compound & space group & system & method & remark & formation energy ΔE$_{f}$ with the Fermi level at the center of the bandgap [eV] \\
\hline
Ca3SeS2 & P-3m1 & Fe on Se's site, in the growth that favours it most & ML-r2SCAN with HSE06 band edges & further charges may be stable & 1.5 \\
MgSe$_{4}$Y$_{2}$ & Fd$\bar{3}$m & Li substitutional on Mg (LiMg), in the growth that favours it most & ML-r2SCAN+rVV10 with HSE06 band edges & further charges may be stable & 0.3 \\